At the ML-r²SCAN+rVV10 level, a-SiO2-TeO2 (29 mol% TeO2, balance SiO2) (remark: a learned potential made the glass) shows a Young's modulus of 56 GPa.

According to ML-r²SCAN+rVV10, a-TiO2-TeO2 (37 mol% TeO2, balance TiO2) (remark: a learned potential made the glass) has a Young's modulus of 76 GPa.

At the ML-r²SCAN+rVV10 level, a-Al55Se34Sb11 (remark: a learned potential made the glass) shows a Young's modulus of 55 GPa.

At the ML-r²SCAN+rVV10 level, amorphous Al57B27Si16 oxide (remark: a learned potential made the glass) shows a Young's modulus of 98 GPa.